Surrogate-model predictions

Task: estimate the ML-r2SCAN+rVV10 result for Nb(110) (Im-3m)/MgAl2O4(110) (Fd-3m) (remark: this method failed a lab check: work of separation).
Answer: work of separation W_sep 1.97 J m-2

Task: estimate the ML-r2SCAN+rVV10 result for NiPS3(001) (C2/m)/GaN(11-20) (P63mc).
Answer: work of separation W_sep 0.42 J m-2